Estimated by a model fitted to DFT

| Formula | Theory | Remark | Work of separation W_sep [J m⁻²] |
|---|---|---|---|
| R-3m Bi(01-12) on Fm-3m TbAs(100) | ML-estimated r²SCAN+rVV10 | - | 0.65 |
| P41212 TeO2(101) on I4/mmm Ca4Sb2O(001) | ML-estimated r²SCAN+rVV10 | - | 1.07 |
| Ca2AsI(0001) covered by Al5C3N(0001) | ML-estimated r²SCAN+rVV10 | - | 0.22 |
| Li3N(10-10) covered by HfS2(0001) | ML-estimated r²SCAN+rVV10 | - | 0.62 |
| R-3m Bi4Se3(0001) on Fdd2 Sr3As4(010) | ML-estimated r²SCAN+rVV10 | this method failed a lab check: work of separation | 0.58 |
| MgI2(0001) covered by HgIn(01-12) | ML-estimated r²SCAN+rVV10 | this method failed a lab check: work of separation | 0.26 |
| RbLuSe2(10-14) covered by TaB2(10-11) | ML-estimated r²SCAN+rVV10 | this method failed a lab check: work of separation | 0.84 |
| Im-3m Nb(110) on P-421m BaS3(101) | ML-estimated r²SCAN+rVV10 | this method failed a lab check: work of separation | 3.29 |
| Xe(111) covered by ThGe(100) | ML-estimated r²SCAN+rVV10 | this method failed a lab check: work of separation | 0.16 |
| YPt3(111) covered by β-W(110) | ML-estimated r²SCAN+rVV10 | - | 4.58 |
| Ba(110) on Mo2C(101) | ML-estimated r²SCAN+rVV10 | this method has passed no lab check, and failed one on pairs that react | 2.14 |
| Pd7Se2(001) covered by Al(111) | ML-estimated r²SCAN+rVV10 | - | 3.31 |
| GaAs(111)A covered by Pd(111) | ML-estimated r²SCAN+rVV10 | this method failed a lab check: work of separation | 2.48 |
| InTe(111) covered by Pt(111) | ML-estimated r²SCAN+rVV10 | - | 2.53 |
| TmIn3(100) covered by ZrRu(110) | ML-estimated r²SCAN+rVV10 | - | 2.93 |
| SrS2(001) covered by CaHCl(001) | ML-estimated r²SCAN+rVV10 | - | 0.34 |
| Fm-3m NdSb(100) on Fm-3m NdSe(100) | ML-estimated r²SCAN+rVV10 | - | 0.88 |
| AlN(11-20) covered by Li(110) | ML-estimated r²SCAN+rVV10 | this method failed a lab check: work of separation | 1.45 |
| CuAlS2(110) covered by CdF2(110) | ML-estimated r²SCAN+rVV10 | - | 1.54 |
| Fd-3m YNi2(100) on I41md NbAs(001) | ML-estimated r²SCAN+rVV10 | - | 4.1 |
| BaMg2As2(0001) covered by Y2BiO2(103) | ML-estimated r²SCAN+rVV10 | this method failed a lab check: work of separation | 1.04 |
| Im-3m Nb(100) on Fm-3m TaN(100) | ML-estimated r²SCAN+rVV10 | - | 2.83 |
| I4/mmm Sr3Ti2O7(001) on R-3m NaRhO2(10-14) | ML-estimated r²SCAN+rVV10 | - | 1 |
| Fd-3m LuIr2(110) on P-1 HfZrO4(001) [baddeleyite (001)] | ML-estimated r²SCAN+rVV10 | this method failed a lab check: work of separation | 2.05 |